At the ML-r²SCAN+rVV10 level, SiO<sub>2</sub>(0001) (quartz structure) with a Na(110) overlayer (remark: this method failed a lab check) shows an ideal work of separation of 0.19 J/m2.